# Properties predicted by machine learning for known or invented materials (not first-principles results)

Within ML-r²SCAN+rVV10, Ti$_3$VTe$_6$ (No. 148) is found to have an estimated bandgap energy of 0.00 eV.
Within ML-r2SCAN, the (201) surface plane of MgTi$_3$SnIr$_9$ (No. 17) is found to have an electron work function of 4.70 eV.
Within ML-r²SCAN+rVV10, the (100) surface plane of CsPSe$_2$ (No. 14) (from the bulk band edges) is found to have an ionisation energy of 4.25 eV.
SrW$_6$O$_{12}$ (No. 146) was studied in ML-r²SCAN, quasi-harmonic to first order, where its direction-averaged linear expansion coefficient α$_L$(300 K) computed with the r2SCAN functional equals 4.4 ×10⁻⁶ K⁻¹.
Hf$_6$In$_2$N (No. 225) was studied in ML-HSE06, where its estimated bandgap energy equals 0.00 eV.
Within ML-r²SCAN+rVV10 with HSE06 band edges, a film of ZrTe$_2$(0001) on PtF$_4$(110) (remark: this method failed a lab check) is found to have a Schottky barrier height for electrons of 1.06 eV.
Within ML-HSE06, Be4SiN4 (Pmma) is found to have a high-frequency dielectric constant of 4.36.
Within ML-PBEsol, Ta$_2$Ru (No. 18) is found to have a bulk resistivity at room temperature of 41.1 μΩ cm.
Within ML-r²SCAN+rVV10, YCuBi2 (P4/nmm, No. 129) (remark: without LO-TO splitting) is found to have a highest optical phonon frequency at Γ of 163 cm-1.
Within ML-HSE06 with spin–orbit coupling, the Al$_{0.25}$Ga$_{0.75}$As$_{0.0625}$Sb$_{0.9375}$/GaAs heterojunction, (001) orientation, at the in-plane lattice constant of In$_{0.75}$Ga$_{0.25}$As (remark: this method failed a lab check) is found to have a ΔE$_v$ (first layer relative to the second layer) of 0.34 eV.
SnWO$_4$(010) grown on Si(100), fit 3 was studied in ML-r²SCAN+rVV10 (remark: this method failed a lab check), where its W$_{sep}$ equals 0.99 J m-2.
DyTa$_4$Ag$_5$ (No. 123) was studied in ML-r2SCAN (remark: 4f levels left out), where its estimated bandgap energy equals 0.00 eV.
In2CuBiRh2 (R-3m) was studied in ML-r2SCAN, where its bulk resistivity at room temperature equals 20.2 μΩ cm.
Within ML-r2SCAN, FrSc$_{10}$S$_{12}$ (No. 10) is found to have an estimated bandgap energy of 0.00 eV.
Ca$_2$SnO$_4$(010)/ScVO$_4$(100) was studied in ML-r²SCAN+rVV10 with HSE06 band edges, where its ΔE$_v$ (film relative to the substrate) equals 0.49 eV.
Within ML-r2SCAN, SrYb(CN$_2$)Br$_2$ (No. 8) (at 300 kelvin) is found to have a monoisotopic lattice thermal conductivity of 1.56 W/m·K.
P migration by the interstitial mechanism in Tl3POS3 (P63) (charge: 2, path: the easiest) was studied in ML-r²SCAN on a learned potential's paths, where its activation energy for migration equals 0.72 eV.
Within ML-r2SCAN, S-doped Co at 600 K is found to have a free energy of solute segregation to grain boundaries of -1.05 eV.
Ti$_{12}$AgC$_8$O$_8$ (No. 166) was studied in ML-r2SCAN, where its estimated bandgap energy equals 0.00 eV.
Ta$_6$Mn$_3$Si$_4$Pt$_2$ (No. 1) was studied in ML-HSE06, where its estimated bandgap energy equals 0.00 eV.
Mn$_4$HgTe$_8$ (No. 166) was studied in ML-HSE06, where its estimated bandgap energy equals 0.00 eV.
Within ML-r²SCAN+rVV10 with HSE06 band edges, ML PtTe$_2$/Pd(111) (remark: this method failed a lab check) is found to have a Schottky barrier height for electrons of 1.03 eV.
CaVHTeO$_6$ (No. 14) was studied in ML-r2SCAN, where its valence-band hole effective mass equals 6.7 m0.
Within ML-r²SCAN+rVV10, non-crystalline Zr-Ta-Hf-O (cation ratio Zr:Ta:Hf = 82:9:9) (remark: a learned potential made the glass) is found to have an energy of formation ΔE$_f$ of -3.61 eV atom⁻¹.
Within ML-r²SCAN+rVV10, BaPO$_3$F (No. 14) is found to have an average electron effective mass of 0.50 m0.
non-crystalline Se-Ag (6 at.% Ag, balance Se) was studied in ML-r²SCAN+rVV10 (remark: a learned potential made the glass), where its E-modulus equals 14.9 GPa.
Within ML-r2SCAN, the (110) surface plane of Ni$_3$(AsO$_4$)$_2$ (No. 113) is found to have an ionisation energy of 6.84 eV.
HfNbTeNS$_2$ (No. 4) was studied in ML-HSE06, on the structure from r²SCAN+rVV10, where its ion-clamped dielectric constant from the HSE06 hybrid functional equals 10.4.
a film of a-Ta$_{0.7}$Ti$_{0.3}$O$_{2.35}$ on InAlAs$_2$ was studied in ML-r²SCAN with hybrid band edges (remark: a learned potential made the glass; this method failed a lab check), where its electron tunneling barrier equals 0.76 eV.
The (0001) surface plane of GdTe$_2$Zn$_3$ (No. 191) was studied in ML-r2SCAN, where its electron work function equals 4.29 eV.
the Y$_3$Nb/a-ZrO$_2$ interface, with 2 O/nm² at the interface was studied in ML-r2SCAN (remark: a learned potential made the glass), where its W$_{sep}$ (unrelaxed) equals 4.62 J m-2.
Within ML-r²SCAN+rVV10, non-crystalline gallium lanthanum tin silicon oxide (Ga$_{0.43}$La$_{0.22}$Sn$_{0.18}$Si$_{0.17}$O$_{1.675}$) (remark: a learned potential made the glass) is found to have an E-modulus of 94 GPa.